Estimates for ideal, clean interfaces

{"compound": "film of TaO2(100) (P42/mnm) on FeRh(110) (Pm-3m)", "method": "ML-estimated r2SCAN+rVV10", "interface separation energy [J/m²]": 1.44}
{"compound": "film of ZrSi2(010) (Cmcm) on LuPd(110) (Pm-3m)", "method": "ML-estimated r2SCAN+rVV10", "interface separation energy [J/m²]": 3.16}
{"compound": "film of VNi3(001) (I4/mmm) on TmAu(111) (Pm-3m)", "method": "ML-estimated r2SCAN+rVV10", "interface separation energy [J/m²]": 3.34}
{"compound": "Pm-3m KZnF3(100) on P63mc ZnO(10-10)", "method": "ML-estimated r2SCAN+rVV10", "interface separation energy [J/m²]": 1.13}